Machine-learning estimates, not calculations

compound, case, functional, result
hexagonal GaN, Cd on Ga's site next to Zr on Ga's site, estimated HSE06, reaction energy gain for Cd_Ga(-1) + Zr_Ga(+1) → Cd_Ga–Zr_Ga(0) 0.57 eV
m-HfO2, As on O's site next to P on Hf's site, ML-predicted HSE06, binding energy associated with As_O(-1) + P_Hf(+1) → As_O–P_Hf(0) 2.18 eV